ML-r2SCAN+rVV10 predicts that La4BiTe2Se (P2/m) has a formation energy with spin-orbit coupling of -1.81 eV/atom.
ML-r2SCAN meta-GGA predicts that Ca₄MgRu (No. 160) has a formation energy with spin-orbit coupling of 0.02 eV/atom.
ML-r2SCAN+U gives CuNiCl₄O₁₂ (No. 8) a formation energy with spin-orbit coupling of -0.29 eV/atom.
ML-r2SCAN meta-GGA predicts that Ba3Au2Al2P4 (P-3m1) has a formation energy with spin-orbit coupling of -0.97 eV/atom.